Rough figures, taken from calculations and perturbed at random.

Density functional theory with approximate HSE06+SOC puts the dopant segregation energy referenced to the bulk for a-Ti0.50Si0.50/Si (contact sample 23, dopant: B_Si, plane 4, site 1, NN: 4 Si) at -0.74 eV.
The dopant segregation energy referenced to the bulk that approximate HSE06+SOC assigns to As for Si in plane 4 (site 1, with 4 Si as neighbours) at a contact of amorphous Mo0.33Si0.67 on Si, sample 1 is about -0.3 eV.
Next is C substituting for Si in atomic layer 1 of the interface between amorphous Ti0.33Si0.67 and Si (site 3, coordinated by 1 Ti and 4 Si, sample 3), where approximate r2SCAN (VASP, relaxed) puts the dopant segregation energy referenced to the bulk at about 0.44 eV.
For the a-Ti0.50Si0.50/Si contact with Si-site S in the film (wide sample #3, site #1, neighbors 2 × Ti, 3 × Si), the dopant segregation energy referenced to the bulk at the approximate HSE06+SOC level of theory is about -2.71 eV.
The dopant segregation energy referenced to the bulk that approximate HSE06+SOC assigns to Sn for Si in plane 1 (site 2, with 2 Mo and 3 Si as neighbours) at a contact of amorphous Mo0.33Si0.67 on Si, sample 1 is -0.7 eV.
Going by approximate HSE06+SOC, the dopant segregation energy referenced to the bulk for the P-doped a-Ti0.50(Si,Ge)0.50/Si0.5Ge0.5 contact stack (sample 10, dopant substituted for Ge at site 11 of the amorphous film, local environment of 6 Ti and 2 Si) should be about -1.61 eV.
What does approximate HSE06+SOC give for the dopant segregation energy referenced to the bulk of As for Si in plane 5 (site 1, with 4 Si as neighbours) at a contact of amorphous Ti0.50Si0.50 on Si, sample 3? about -0.22 eV.
Checked the approximate HSE06+SOC dopant segregation energy referenced to the bulk for Sb for Si in plane 2 (site 7, with 2 Ti and 4 Si as neighbours) at a contact of amorphous Ti0.50Si0.50 on Si, wide sample 1 and got -0.7 eV.
This section concerns a-Ti0.50Si0.50/Si contact sample #10 with Si-site As in the film (site #1, neighbors 1 × Ti, 3 × Si), whose dopant segregation energy referenced to the bulk in approximate HSE06+SOC is about -1.0 eV.
Within the approximate r2SCAN (Ansatz, unrelaxed, k points: 2) approximation, the dopant segregation energy referenced to the bulk for a-Ti0.50Si0.50/Si contact sample #1 with Si-site As in the film (site #9, neighbors 6 × Ti, 3 × Si) takes the value -0.52 eV.
